ML-r²SCAN gives an AlBe electrode on amorphous Al2O3, interfacial oxygen 7 nm⁻² (remark: a learned potential made the glass; this method failed a lab check) an effective work function of 3.57 eV.

ML-r²SCAN predicts that the orthorhombic YLaAs2 (103) surface [Pnma] has an electron work function of 3.59 eV.